Estimates, from a fitted model

For each compound: ML-estimated thermal conductivity [W m⁻¹ K⁻¹]; ML-estimated volume per atom [Å³]
Na2Sc2HgCl9: 0.87 26
Pt3Se4Tl2: 1.36 23
Ca4GdSb3S10: 0.84 24
FeAs3CrCd: 2.20 18.5
Zr0.74Ti0.26CoSb: 11.8 18.2
Li6Ca6Ti3Te5O30: 1.88 11.5
Tl3InS3: 0.51 27
Cr2Zn2O5: 5.4 10.4
Mg3Ag4Te5: 0.60 28
RbGd(MoO4)2: 2.42 16.1
SnHgSbP: 1.39 28
K2NiH6As4N4O3: 1.70 13.9
RbBaF3: 1.89 22
CoSbSe: 6.3 18.2
SeF4: 1.28 15.7
CsGaGe3Se8: 0.60 29